Surrogate-model predictions

monoclinic HfO2 (P21/c), nitrogen interstitial beside a copper atom occupying a hafnium site by estimated HSE06 (remark: shallow levels aren't counted) → -3/-4 level, VBM-referenced 3.82 eV